ML-HSE06 + SOC gives an InGaAs (In content 87.5%)/AlGaAs (Al content 56.25%) heterostructure grown on In0.375Al0.625As(001) (remark: this method failed a lab check) a conduction band offset Ec(Al0.5625Ga0.4375As) − Ec(In0.875Ga0.125As) of 0.94 eV.
ML-r2SCAN with HSE06 band edges predicts that magnesium at the praseodymium position in lithium praseodymium oxide LiPrO2 (space group P2_1/c, No. 14) (remark: further charges may be stable; 4f levels left out) has a charge-state transition level (1−/0) referenced to the VBM of 0.86 eV.
ML-DFT-r2SCAN predicts that MgC/a-ZrO2 (remark: a learned potential made the glass; this method failed a lab check) has an effective work function (EWF) of 3.58 eV.
ML-r2SCAN+rVV10 with HSE06 band edges predicts that ZrS2 monolayer/CoSi2 (110) (remark: this method failed a lab check) has a barrier height ΦBn of 0.43 eV.
ML-DFT-r2SCAN gives an isolated Ir solute atom in alpha-Cr an E_sol relative to the pure solute element of 0.01 eV.
ML-r2SCAN+rVV10 predicts that the yttrium titanium antimonide Y3TiSb5 (space group P6_3/mcm, No. 193) has an E_form of -1.01 eV/atom.
ML-r2SCAN+U gives Mn3SiGeO9 (space group P-1, No. 2) an E_form of -2.16 eV/atom.
ML-r2SCAN+rVV10 with HSE06 band edges gives the Sb (0001)–wurtzite-type BeO (11−20) interface a barrier height ΦBn of 5.36 eV.